Estimated by a model fitted to DFT

{"compound": "film of W(110) [Im-3m] on tetragonal MoO2(101)", "method": "ML-predicted r2SCAN+rVV10", "work of interfacial separation [J m⁻²]": 3.41}
{"compound": "film of CoAl(110) on corundum-type Al2O3(11−20)", "method": "ML-predicted r2SCAN+rVV10", "remark": "this method failed a lab check: a work of adhesion's change between two substrates", "work of separation (WoS) [J m⁻²]": 1.77}
{"compound": "film of cubic Rh(110) on tetragonal CoSn2(110)", "method": "ML-predicted r2SCAN+rVV10", "work of interfacial separation [J m⁻²]": 3.72}
{"compound": "film of cubic Au(110) on rhombohedral RbErS2(0001)", "method": "ML-predicted r2SCAN+rVV10", "remark": "this method failed a lab check: work of separation", "work of interfacial separation [J m⁻²]": 0.43}